ML-r2SCAN+rVV10 with HSE06 band edges gives the trigonal HfS<sub>2</sub>(0001)/MnSe<sub>2</sub>(010) (Pnnm) interface a valence band lineup (HfS<sub>2</sub> measured from MnSe<sub>2</sub>) of -1.08 eV.
ML-r2SCAN+U gives the (001) surface of orthorhombic strontium gadolinium iron oxide (SrGd<sub>2</sub>FeO<sub>5</sub>) in No. 62 (from the bulk band edges) an ionization potential (IP) of 3.85 eV.